Estimated by a model fitted to DFT

| crystal | space group | system | method | remark | result |
|---|---|---|---|---|---|
| zinc-blende ZnTe | - | Ta on interstitial sites in charge state +1 | surrogate r2SCAN | - | hopping barrier for long-range diffusion 1.32 eV |
| rutile GeO2 | - | complex of Ti substituting for Ge and a Zr atom occupying a Ge site | ML-predicted HSE06 | - | pair binding energy at total charge 0 0.09 eV |
| rhombohedral LaAlO3 | - | Co_i-Fe_i complex | ML-estimated HSE06 | shallow levels aren't counted | transition level above valence band (+6/+5) 0.57 eV |
| 2H-WSe2 | P63/mmc | C_i-Cu_i complex | estimated HSE06 | shallow levels aren't counted | +3/+2 level below the conduction band minimum 1.2 eV |
| 2H-AlN | - | Si occupying one N site with substitutional Ge on the Al site as its nearest neighbour | ML-HSE06 | shallow levels aren't counted | energy of the +4/+2 transition above the valence band top 0.59 eV |
| 3C-SiC | F-43m | single Lu atom replacing Si and an interstitial Cu atom on neighbouring sites | ML-predicted HSE06 | shallow levels aren't counted | +1/0 thermodynamic level (from VBM) 0.34 eV |
| silicon | - | Ni_i defect immediately neighbouring an interstitial Na atom | ML-HSE06 | - | pair binding energy (Na_i(+1) + Ni_i(0) → Na_i–Ni_i(+1)) 0.06 eV |
| beta-Ga2O3 | C2/m | K at an interstitial site immediately neighbouring a single Mo atom replacing Ga | ML-HSE06 | - | binding energy for all-neutral constituents 0.11 eV |
| zinc-blende SiGe | - | missing Si atom beside a Lu_Si substitution, an ordered alloy | ML-predicted HSE06 | - | defect-pair binding energy for Lu_Si(-1) + v_Si(-1) → Lu_Si–v_Si(-2) 0.41 eV |
| rutile TiO2 | - | Na on Ti's site next to interstitial Cl | surrogate HSE06 | shallow levels aren't counted | E(+1/0) − E_VBM 0.36 eV |
| Hf0.5Zr0.5O2 in hafnia's polar orthorhombic form, with Hf and Zr in alternate (001) planes | - | sodium atom occupying a hafnium site beside beryllium substituting for zirconium | ML-estimated HSE06 | - | binding energy with pair and constituents neutral 1.86 eV |
| cubic Sc2O3 | Ia-3 | S on O's site next to interstitial H | ML-HSE06 | - | stabilization energy of the pair in S_O(+2) + H_i(+1) → S_O–H_i(+3) -0.13 eV |